Surrogate-model predictions

With ML-r2SCAN+rVV10, we obtain for the TiO(201)/ScSi(010) interface a work of separation of 1.93 J/m².